Estimated by a model fitted to DFT

Within estimated HSE06, Ni_i-v_Sn in rutile SnO2 (space group P42/mnm) (remark: shallow levels aren't counted) is found to have a double acceptor level (-/2-) above Ev of 2.2 eV.
Ge on Cd's site next to Mg on Cd's site in zinc-blende CdTe (space group F-43m) was studied in surrogate HSE06 (remark: shallow levels aren't counted), where its transition level (2+/0) above Ev equals 0.84 eV.